Estimated by a model fitted to DFT

formula  symmetry  system  functional  remark  result
α-Al2O3  R-3c  Li on Al's site next to Mg on Al's site  ML-hybrid DFT (HSE06)  shallow levels aren't counted  E(-/2-) - E$_{VBM}$ 1.71 eV
baddeleyite-type HfO$_{2}$  -  As-K pair (As$_{O}$–K$_{i}$)  surrogate hybrid DFT (HSE06)  -  complex binding energy for (As$_{O}$–K$_{i}$)[0] from As$_{O}$[-] + K$_{i}$[+] (positive if bound) 0.52 eV
4H-SiC  #186  S-K pair (S$_{C}$–K$_{i}$)  estimated hybrid DFT (HSE06)  shallow levels aren't counted  E(2+/+) - E$_{VBM}$ 2.06 eV
wurtzite ZnO  P63mc  interstitial Be next to interstitial Cr  ML-estimated hybrid DFT (HSE06)  -  complex binding energy for (Be$_{i}$–Cr$_{i}$)[4+] from Be$_{i}$[2+] + Cr$_{i}$[2+] (positive if bound) -1.4 eV
baddeleyite (ZrO$_{2}$)  -  Sb-Si pair (SbZr–SiO)  estimated hybrid DFT (HSE06)  -  complex binding energy for (Sb$_{Zr}$–Si$_{O}$)[7+] from Sb$_{Zr}$[+] + Si$_{O}$[6+] (positive if bound) -0.97 eV
wurtzite BeO  P63mc  Ba on Be's site next to interstitial K  ML-estimated hybrid DFT (HSE06)  -  complex binding energy for n-type limit, E$_{F}$ = E$_{c}$ (positive if bound) 0.89 eV
A-La$_{2}$O$_{3}$  -  I-Sc pair (IO–ScLa)  surrogate hybrid DFT (HSE06)  -  complex binding energy for (I$_{O}$–Sc$_{La}$)[5+] from I$_{O}$[4+] + Sc$_{La}$[+] (positive if bound) 1.17 eV
diamond cubic Si  Fd-3m  Pd on Si's site next to S on Si's site  estimated hybrid DFT (HSE06)  shallow levels aren't counted  E(2+/+) - E$_{VBM}$ 0.24 eV
GaAs  -  Sn-Li pair (Sn$_{Ga}$–Li$_{i}$)  ML-estimated hybrid DFT (HSE06)  shallow levels aren't counted  E(2+/0) - E$_{VBM}$ 1.21 eV
wurtzite GaN  P63mc  As on Ga's site next to Li on Ga's site  estimated hybrid DFT (HSE06)  shallow levels aren't counted  E(+/0) - E$_{VBM}$ 0.47 eV
BN  F-43m  Be on B's site next to Cd on B's site  estimated hybrid DFT (HSE06)  -  complex binding energy for n-type limit, E$_{F}$ = E$_{c}$ (positive if bound) -0.94 eV
Ge  -  Co-Ga pair (CoGe–GaGe)  ML-estimated hybrid DFT (HSE06)  -  complex binding energy for neutral pair from neutral constituents (positive if bound) 0.24 eV
cubic diamond (C)  -  B-Sr pair (BC–SrC)  ML-predicted hybrid DFT (HSE06)  shallow levels aren't counted  E(+/0) - E$_{VBM}$ 1.88 eV
AlN  -  Ca-Cl pair (CaAl–ClN)  surrogate hybrid DFT (HSE06)  -  complex binding energy for (Ca$_{Al}$–Cl$_{N}$)[+] from Ca$_{Al}$[-] + Cl$_{N}$[2+] (positive if bound) 1.46 eV
monoclinic HfZrO$_{4}$  #7  La-F pair (La$_{Zr}$–F$_{i}$), modeled as an ordered alloy  surrogate hybrid DFT (HSE06)  -  complex binding energy for E$_{F}$ = E$_{v}$ + E$_{g}$/2 (positive if bound) 0.46 eV
monoclinic InGaZnO$_{4}$  #10  Ca-Cd pair (CaZn–CdZn), modeled as an ordered alloy  estimated hybrid DFT (HSE06)  shallow levels aren't counted  E(+/0) - E$_{VBM}$ 0.25 eV